Estimated by a model fitted to DFT

Within ML-estimated r2SCAN+rVV10, TlBiTe<sub>2</sub> (10-14) (R-3m) with a Hf<sub>2</sub>Si (211) (I4/mcm) overlayer (remark: this method failed a lab check: work of separation) is found to have a work of separation of 1.83 J m-2.

Within ML-estimated r2SCAN+rVV10, ScAlO<sub>3</sub> (100) (Pnma) with an Au (110) (Fm-3m) overlayer (remark: this method failed a lab check: work of separation) is found to have a work of separation of 1.09 J m-2.

Within ML-estimated r2SCAN+rVV10, MoO<sub>2</sub> (10-1) (P2<sub>1</sub>/c) with an YH<sub>2</sub> (111) (Fm-3m) overlayer is found to have a work of separation of 2.49 J m-2.

I-4 Ni3P(110) on Fm-3m HoAs(100) was studied in ML-estimated r2SCAN+rVV10, where its work of separation equals 1.83 J m-2.

P63/mmc TiSe(10-10) on Fm-3m K2SnCl6(100) was studied in ML-estimated r2SCAN+rVV10 (remark: this method failed a lab check: work of separation), where its work of separation equals 0.36 J m-2.

Ta<sub>2</sub>C (01-11) (P-3m1) with a Ba<sub>3</sub>SnO (110) (Pm-3m) overlayer was studied in ML-estimated r2SCAN+rVV10, where its work of separation equals 1.35 J m-2.

Within ML-estimated r2SCAN+rVV10, K<sub>2</sub>MgH<sub>4</sub> (001) (I4/mmm) with an YPd<sub>3</sub> (100) (Pm-3m) overlayer (remark: this method failed a lab check: work of separation) is found to have a work of separation of 0.93 J m-2.

the AgMg (110)–NiGe (210) interface was studied in ML-estimated r2SCAN+rVV10 (remark: this method has passed no lab check, and failed one on pairs that react), where its work of separation equals 2.09 J m-2.

Within ML-estimated r2SCAN+rVV10, P6/mmm YGa2(11-20) on Im-3m K(110) is found to have a work of separation of 0.95 J m-2.

Pb<sub>2</sub>ZrTiO<sub>6</sub> (110) (I4mm) [perovskite (100)] with an AlAs (110) (F-43m) overlayer was studied in ML-estimated r2SCAN+rVV10, where its work of separation equals 1.23 J m-2.

BeS (110) (F-43m) with a NbGa<sub>3</sub> (101) (I4/mmm) overlayer was studied in ML-estimated r2SCAN+rVV10 (remark: this method failed a lab check: work of separation), where its work of separation equals 1.12 J m-2.

I4/mmm Hf3Te2(001) on R-3 ZnTiO3(0001) was studied in ML-estimated r2SCAN+rVV10 (remark: this method failed a lab check: work of separation), where its work of separation equals 0.49 J m-2.

Within ML-estimated r2SCAN+rVV10, MnF<sub>2</sub> (100) (P4<sub>2</sub>/mnm) with an InP (110) (F-43m) overlayer is found to have a work of separation of 0.51 J m-2.

As<sub>2</sub>Te<sub>3</sub> (001) (C2/m) with an YSi<sub>2</sub> (101) (I4<sub>1</sub>/amd) overlayer was studied in ML-estimated r2SCAN+rVV10 (remark: this method failed a lab check: work of separation), where its work of separation equals 1.33 J m-2.

ZrRu (110) (Pm-3m) with an ErMg (111) (Pm-3m) overlayer was studied in ML-estimated r2SCAN+rVV10, where its work of separation equals 3.03 J m-2.

the Os (0001)–YSi (111) interface was studied in ML-estimated r2SCAN+rVV10 (remark: this method has passed no lab check, and failed one on pairs that react), where its work of separation equals 3.68 J m-2.

Ag (100) (Fm-3m) with a HfGe<sub>2</sub> (001) (Cmcm) overlayer was studied in ML-estimated r2SCAN+rVV10, where its work of separation equals 1.93 J m-2.

Within ML-estimated r2SCAN+rVV10, F-43m GaN(110) on Fm-3m SrF2(110) is found to have a work of separation of 0.77 J m-2.

Within ML-estimated r2SCAN+rVV10, ThSe<sub>2</sub> (100) (Pnma) with a TiSb<sub>2</sub> (101) (I4/mcm) overlayer (remark: this method failed a lab check: work of separation) is found to have a work of separation of 0.9 J m-2.

Ni<sub>2</sub>In<sub>3</sub> (01-11) (P-3m1) with a LaGa<sub>2</sub> (0001) (P6/mmm) overlayer was studied in ML-estimated r2SCAN+rVV10, where its work of separation equals 2.02 J m-2.

Within ML-estimated r2SCAN+rVV10, P42/n Nb3Si(100) on I4/mcm Fe2B(001) is found to have a work of separation of 4.57 J m-2.

Within ML-estimated r2SCAN+rVV10, Pm-3m TiRe(110) on Pm-3n Nb3Sn(100) is found to have a work of separation of 4.47 J m-2.

Pnma NiGe(011) on Fd-3m SrPd2(111) was studied in ML-estimated r2SCAN+rVV10, where its work of separation equals 2.32 J m-2.

CaO (100) (Fm-3m) with a Ba<sub>4</sub>Sb<sub>2</sub>O (101) (I4/mmm) overlayer was studied in ML-estimated r2SCAN+rVV10, where its work of separation equals 0.48 J m-2.

Within ML-estimated r2SCAN+rVV10, Zn<sub>3</sub>P<sub>2</sub> (001) (P4<sub>2</sub>/nmc) with a WC (10-10) (P-6m2) overlayer (remark: this method failed a lab check: work of separation) is found to have a work of separation of 1.71 J m-2.

Within ML-estimated r2SCAN+rVV10, P212121 Ag2SiO3(001) on P42/mnm MgSb2O6(001) is found to have a work of separation of 1.46 J m-2.

Zr (10-11) (P6<sub>3</sub>/mmc) with a SrSn (001) (Cmcm) overlayer was studied in ML-estimated r2SCAN+rVV10, where its work of separation equals 1.92 J m-2.

Ca(111) on BaF2(111) (fluorite structure) was studied in ML-estimated r2SCAN+rVV10 (remark: this method failed a lab check: a work of adhesion's change between two substrates), where its work of separation equals 0.5 J m-2.

Within ML-estimated r2SCAN+rVV10, Cmcm ZrTe5(010) on Immm Rb2PtS2(011) (remark: this method failed a lab check: work of separation) is found to have a work of separation of 0.31 J m-2.

Ba(110) on In2O3(11−20) (corundum structure) was studied in ML-estimated r2SCAN+rVV10 (remark: this method failed a lab check: a work of adhesion's change between two substrates), where its work of separation equals 2.31 J m-2.

Within ML-estimated r2SCAN+rVV10, Pt<sub>3</sub>Si (11-1) (C2/m) with a Mg (10-11) (P6<sub>3</sub>/mmc) overlayer is found to have a work of separation of 3.16 J m-2.

Within ML-estimated r2SCAN+rVV10, Pm-3m ZrRh3(110) on P-3m1 La2O3(0001) (remark: this method failed a lab check: work of separation) is found to have a work of separation of 1.65 J m-2.